- interface of In₀.₀₆₂₅Al₀.₈₇₅Ga₀.₀₆₂₅As with InₓGa₁₋ₓP (x = 0.75) on a (110) Si substrate: ML-HSE06+SOC (remark: this method failed a lab check) valence band offset ΔE_v (positive if lower in In₀.₇₅Ga₀.₂₅P) -0.08 eV
- amorphous Ni₈₆Si₅P₉ (at.%): ML-DFT-r2SCAN (remark: a learned potential made the glass; the modulus is about 15% above a fully relaxed glass's) E-modulus 122 GPa
- GeO in Cmcm, No. 63: ML-HSE06, on the structure from rev-vdW-DF2 optical dielectric constant ε_∞ calculated with HSE06 6.38
- Li₃SbO₄ in P2/c, No. 13, carbon at the oxygen position (C_O): ML-r2SCAN with HSE06 band edges (remark: further charges may be stable) (0/+1) defect level above the top of the valence band 2.86 eV
- CaHfZr in I4mm, No. 107: ML-DFT-r2SCAN enthalpy of formation 0.15 eV/atom
- Sn₂PtAl(0001) slab in R3m, No. 160: an ML model of the study of adsorption in HSE06+D4 (starting from r2SCAN's structures) E_ads of OH (HSE06+D4) -0.01 eV
- Ta₂Co₁₉Cu₂Ni₁₇(2 2 1) slab in P2₁3, No. 198: ML-DFT-PBEsol E_surf 2.76 J/m^2
- Ru₃Hf/SiO₂ stack: ML-DFT-r2SCAN (remark: a learned potential made the glass; this method failed a lab check) gate electrode EWF 4.17 eV